Estimates for ideal, clean interfaces

When Pm-3n V3Si(111) on P4/nmm BaHI(001) is calculated with surrogate r2SCAN+rVV10 (remark: this method failed a lab check: work of separation), the work of separation is 0.59 J/m².
When RbNdS2(10-11) (R-3m) with a Nb2C(100) (Pnma) overlayer is calculated with surrogate r2SCAN+rVV10 (remark: this method failed a lab check: work of separation), the work of separation is 1.21 J/m².
When Ag2SO4(011) (Fddd) with a Ba3Nb2O8(01-12) (R-3m) overlayer is calculated with surrogate r2SCAN+rVV10, the work of separation is 1.04 J/m².
We ran surrogate r2SCAN+rVV10 on ZrIr3(100) (Pm-3m) with a Bi(0001) (R-3m) overlayer and found that its work of separation is 2.71 J/m².
We ran surrogate r2SCAN+rVV10 on Ru(0001) on W2C(101) (ζ-Fe2N structure) (remark: this method has passed no lab check, and failed one on pairs that react) and found that its work of separation is 4.87 J/m².
We ran surrogate r2SCAN+rVV10 on Fm-3m Co(100) on P42/nmc HfO2(101) (remark: this method failed a lab check: work of separation) and found that its work of separation is 1.49 J/m².
We ran surrogate r2SCAN+rVV10 on KCl(100) (Fm-3m) with a Ca2PI(0001) (R-3m) overlayer and found that its work of separation is 0.14 J/m².
We ran surrogate r2SCAN+rVV10 on ThO2(111) (Fm-3m) with a Cu3Al(100) (Pmmn) overlayer (remark: this method failed a lab check: work of separation) and found that its work of separation is 1.04 J/m².
We ran surrogate r2SCAN+rVV10 on SnO2(110) (P4_2/mnm) with an AgInTe2(001) (I-42d) overlayer and found that its work of separation is 1.13 J/m².
We ran surrogate r2SCAN+rVV10 on Ag3PS4(100) (Pmn2_1) with a V2O5(001) (P2_1/m) overlayer and found that its work of separation is 0.38 J/m².
When TiGe2(111) (Fddd) with a NbGa3(101) (I4/mmm) overlayer is calculated with surrogate r2SCAN+rVV10, the work of separation is 2.51 J/m².
When P6/mmm ThNi2(10-10) on Cmcm ZrSi(010) is calculated with surrogate r2SCAN+rVV10, the work of separation is 4.11 J/m².
When HfC(100) (Fm-3m) with a Pd7Se4(100) (P2_12_12) overlayer is calculated with surrogate r2SCAN+rVV10, the work of separation is 2.29 J/m².
We ran surrogate r2SCAN+rVV10 on Nb2C(100) (Pnma) with a Ta2Te3(20-1) (C2/m) overlayer and found that its work of separation is 1.68 J/m².
When PdTe(10-10) (P6_3/mmc) with a ScAl3(100) (Pm-3m) overlayer is calculated with surrogate r2SCAN+rVV10, the work of separation is 1.97 J/m².
We ran surrogate r2SCAN+rVV10 on Ni2Si(001) (Pnma) with a Bi2Ir2O7(110) (Fd-3m) overlayer and found that its work of separation is 3.27 J/m².
When NdSe2(100) (P2_1/c) with a PbS(100) (Fm-3m) overlayer is calculated with surrogate r2SCAN+rVV10, the work of separation is 0.83 J/m².
We ran surrogate r2SCAN+rVV10 on Pr2O2S(01-11) (P-3m1) with a K2HgO2(001) (I4/mmm) overlayer and found that its work of separation is 0.56 J/m².
We ran surrogate r2SCAN+rVV10 on YSi2(11-20) (P6/mmm) with a Ru4Si3(001) (Pnma) overlayer and found that its work of separation is 2.88 J/m².
We ran surrogate r2SCAN+rVV10 on Ba2ZnO3(001) (C2/c) with a Ba2MgWO6(100) (Fm-3m) overlayer and found that its work of separation is 1.95 J/m².
We ran surrogate r2SCAN+rVV10 on Pmmn Cu3Al(001) on Im-3m Fe(100) and found that its work of separation is 3.09 J/m².
When P6422 TaSi2(10-10) on P42/mnm TaO2(100) is calculated with surrogate r2SCAN+rVV10, the work of separation is 1.96 J/m².
We ran surrogate r2SCAN+rVV10 on KI(100) (Fm-3m) with a Cu(111) (Fm-3m) overlayer (remark: this method failed a lab check: work of separation) and found that its work of separation is 0.43 J/m².
We ran surrogate r2SCAN+rVV10 on Fd-3m ZrW2(100) on Fm-3m TiN(100) and found that its work of separation is 2.69 J/m².
We ran surrogate r2SCAN+rVV10 on NiAl(110) in contact with Ti-terminated Ti5Si3(0001) (remark: this method has passed no lab check, and failed one on pairs that react) and found that its work of separation is 2.73 J/m².
When P63/mmc Ti(10-10) on P6/mmm Li3N(11-20) is calculated with surrogate r2SCAN+rVV10 (remark: this method failed a lab check: work of separation), the work of separation is 2.9 J/m².
When CdS(11-20) (P6_3mc) with a NiMnSb(110) (F-43m) overlayer is calculated with surrogate r2SCAN+rVV10 (remark: this method failed a lab check: work of separation), the work of separation is 0.94 J/m².
When Ba2ZnN2(110) (I4/mmm) with a Ni2B(211) (I4/mcm) overlayer is calculated with surrogate r2SCAN+rVV10 (remark: this method failed a lab check: work of separation), the work of separation is 1.88 J/m².
When Sn(100) in contact with Al-terminated AlB2(0001) is calculated with surrogate r2SCAN+rVV10 (remark: this method has passed no lab check, and failed one on pairs that react), the work of separation is 1.23 J/m².
We ran surrogate r2SCAN+rVV10 on MoO2(10-1) (P2_1/c) with a TiAl3(112) (I4/mmm) overlayer and found that its work of separation is 2.77 J/m².
We ran surrogate r2SCAN+rVV10 on R-3m PtCoO2(0001) on P6/mmm HfB2(0001) and found that its work of separation is 7.43 J/m².
When Cs2PbCl6(110) (Fm-3m) with an Ir(110) (Fm-3m) overlayer is calculated with surrogate r2SCAN+rVV10 (remark: this method failed a lab check: work of separation), the work of separation is 1.41 J/m².